Note: every value here is a machine-learned estimate of the named method's result; none was calculated or measured. Some random noise has been added.

Density functional theory with estimated HSE06 puts the pair binding energy (> 0 is attractive) for neutral pair from neutral constituents for Au on Cu's site next to Cl on O's site in Cu2O (Pn-3m) at about 1.3 eV.
Entry for the Cl–Ta complex (Cl_O–Ta_i) in cubic Sc2O3 (Ia-3): estimated HSE06 complex binding energy for neutral pair from neutral constituents (isolated defects minus complex) = -0.78 eV.
As for the Te–S complex (Te_N–S_N) in β-Si3N4, the E_bind (energy released on pairing) for neutral defects with estimated HSE06 comes out at about 0.5 eV.
In estimated HSE06, the association energy (neutral defects, > 0 is attractive) associated with interstitial F next to interstitial S in HfO2 (Pca21) is 1.15 eV.
Going by estimated HSE06, the binding energy of the complex (neutral defects, positive = bound) for substitutional Ni on the Ga site next to interstitial Cu (Ni_Ga–Cu_i) in gallium nitride (GaN) should be about 2.09 eV.
Here the pairing energy for neutral pair from neutral constituents (isolated defects minus complex) for the (Ti_Zn–Mn_i) defect complex in B4 ZnO is given by estimated HSE06 as 0.6 eV.
System: substitutional ruthenium on the beryllium site paired with substitutional arsenic on the oxygen site (Ru_Be–As_O) in wurtzite beryllium oxide (P63mc); functional: estimated HSE06; binding energy (positive if they attract) (between neutral defects): 6.96 eV.
In the estimated HSE06 description of Ba on Hf's site next to Bi on Hf's site in HfZrO4 (Pc, an ordered alloy), the pairing energy for neutral pair from neutral constituents (> 0 is attractive) is 3.9 eV.
The value we adopt for the estimated HSE06 E_b for neutral pair from neutral constituents (energy cost of separating the pair) of a vacancy of C next to Ca on C's site in C (Fd-3m) is 8.15 eV.
Estimated HSE06 | the Ba-Li pair (Ba$_{\mathrm{Zn}}$–Li$_{\mathrm{Zn}}$) in zinc-blende ZnSe | binding energy of the complex (> 0 is attractive) for neutral defects | 0.8 eV
Note that the estimated HSE06 E$_{b}$ (neutral pair from neutral constituents, energy cost of separating the pair) for the Na-Hf pair (Na$_{Ga}$–Hf$_{i}$) in beta-gallium oxide (C2/m) is 7.3 eV.
We consider Al on In's site next to Cl on O's site in bixbyite In2O3 (Ia-3), for which the estimated HSE06 pair binding energy (neutral defects, energy cost of separating the pair) is 0.7 eV.
If you need the binding energy (positive if they attract) (between neutral defects) for Va$_\text{W}$-Si$_\text{Se}$ in 2H-tungsten(IV) selenide (P6$_{3}$/mmc, No. 194), estimated HSE06 gives 1.6 eV.
The short answer is that the estimated HSE06 binding energy E<sub>b</sub> (isolated defects minus complex) for neutral pair from neutral constituents for substitutional selenium on the oxygen site complexed with substitutional carbon on the oxygen site in α-quartz GeO<sub>2</sub> is 1.1 eV.
Q: What is the estimated HSE06 binding energy (positive if bound) for neutral defects for a fluorine–zirconium defect pair (F_{i}–Zr_{i}) in InGaZnO4 (#10, ordered alloy)? A: 4.1 eV.
In the estimated HSE06 description of the Ag_i-Ti_Al associate in θ-Al2O3, the binding energy (positive if they attract) (between neutral defects) is 0.36 eV.
